Estimated by a model fitted to DFT

Within ML-r2SCAN+rVV10, Im-3m Na(110) on Pm-3m Cu3Au(100) is found to have a work of separation per unit area of 1.46 J m-2.

Within ML-r2SCAN+rVV10, the Ce (111)/IrO2 (110) (rutile type) interface (remark: this method has passed no lab check, and failed one on pairs that react) is found to have an interface separation energy of 5.27 J m-2.

I-42d AgAlS2(103) on Fd-3m Ge(110) was studied in ML-r2SCAN+rVV10, where its work of separation per unit area equals 1.27 J m-2.

Within ML-r2SCAN+rVV10, ZrSiSe (001) deposited on Ti4O5 (101) is found to have a work of separation per unit area of 1.7 J m-2.

Pd (100) deposited on SrSb2O6 (10-12) was studied in ML-r2SCAN+rVV10 (remark: this method failed a lab check: work of separation), where its work of separation per unit area equals 1.42 J m-2.

PdGa (110) deposited on AlInP2 (100) [zincblende (110)] was studied in ML-r2SCAN+rVV10 (remark: this method failed a lab check: work of separation), where its work of separation per unit area equals 1.6 J m-2.

Within ML-r2SCAN+rVV10, Ta (100) deposited on TaC (100) is found to have a work of separation per unit area of 5.3 J m-2.

the In (101)/NaTaO3 (010) (orthorhombic perovskite type) interface was studied in ML-r2SCAN+rVV10 (remark: this method failed a lab check: a work of adhesion's change between two substrates), where its interface separation energy equals 0.51 J m-2.

TmAu (100) deposited on BaSe (100) was studied in ML-r2SCAN+rVV10 (remark: this method failed a lab check: work of separation), where its work of separation per unit area equals 0.93 J m-2.

Within ML-r2SCAN+rVV10, WSi2 (110) deposited on SnSb2Te4 (0001) (remark: this method failed a lab check: work of separation) is found to have a work of separation per unit area of 1.55 J m-2.

Within ML-r2SCAN+rVV10, the Ta (110)/ZnGa2O4 (001) (spinel type) interface (remark: this method failed a lab check: a work of adhesion's change between two substrates) is found to have an interface separation energy of 2.06 J m-2.

Ti3Al (10-10) deposited on MgTe (10-10) was studied in ML-r2SCAN+rVV10 (remark: this method failed a lab check: work of separation), where its work of separation per unit area equals 1.53 J m-2.

Fm-3m Cu(100) on R-3c NaNO3(10-14) was studied in ML-r2SCAN+rVV10 (remark: this method failed a lab check: work of separation), where its work of separation per unit area equals 0.56 J m-2.

NbB (010) deposited on SnO2 (110) was studied in ML-r2SCAN+rVV10 (remark: this method failed a lab check: work of separation), where its work of separation per unit area equals 3.46 J m-2.

NbGa3 (001) deposited on In (001) was studied in ML-r2SCAN+rVV10, where its work of separation per unit area equals 1.76 J m-2.

the Be (0001)/MgGa2O4 (001) (spinel type) interface was studied in ML-r2SCAN+rVV10 (remark: this method failed a lab check: a work of adhesion's change between two substrates), where its interface separation energy equals 0.64 J m-2.